Surrogate-model predictions

Compound; Symmetry; Case; Method; Result
YOF; -; S on interstitial sites, q = -2, rhombohedral; surrogate r2SCAN; long-range migration barrier 1.57 eV
MgO; -; Al in interstitial configuration, q = -1, rock-salt; estimated r2SCAN; long-range migration barrier 1.05 eV
HfO2; Pca21; interstitial Cr carrying total charge +2, polar orthorhombic; ML-predicted r2SCAN; migration energy 2.66 eV
4H-SiC; -; +2 state of diffusing Mg interstitials; estimated r2SCAN; diffusion barrier 2.41 eV
rhombohedral LaAlO3; -; Pt on interstitial sites in the +2 charge state; estimated r2SCAN; hopping barrier for long-range diffusion 2.38 eV
hexagonal La2O3; -; Pd on interstitial sites, q = +2; surrogate r2SCAN; activation energy for migration 1.58 eV
Hf0.5Zr0.5O2 in hafnia's polar orthorhombic form, with Hf and Zr in alternate (001) planes; -; mobile interstitial Mn in charge state +1; surrogate HSE06; rate-limiting migration barrier 2.08 eV
Ga2O3; C2/m; Mo hopping via vacancies, β-phase, on Ga's site, paired with a vacancy of Ga, charge -2; surrogate HSE06; rate-limiting migration barrier 2.83 eV
α-quartz GeO2; -; diffusion of interstitial vanadium, q=+3; ML-DFT (r2SCAN); migration barrier 0.94 eV
garnet Y3Al5O12; -; Bi in interstitial configuration, q = -1; ML-estimated r2SCAN; migration barrier 0.98 eV
BeO; P63mc; Ru migration by the interstitial mechanism, wurtzite, charge +2; ML-predicted r2SCAN; kinetic barrier to long-range diffusion 2.16 eV
diamond; -; C-site La with an adjacent C vacancy in the +1 charge state; ML-predicted HSE06; migration barrier 10.23 eV
ZrO2; P21/c; interstitially diffusing Ni in the +1 charge state, monoclinic; estimated HSE06; migration energy 2.36 eV
AlAs; F-43m; Ni atom at an interstitial site carrying total charge +1, zinc-blende; ML-HSE06; migration barrier 0.32 eV
wurtzite AlN; -; substitutional As on the N sublattice diffusing with a N vacancy in charge state +3; ML-estimated r2SCAN; migration energy 3.21 eV
ZnSe; F-43m; W interstitial in charge state +2, zinc-blende; ML-predicted r2SCAN; migration barrier 1.1 eV
TiO2; -; Fe in interstitial configuration [0], anatase; ML-r2SCAN; long-range migration barrier 0.81 eV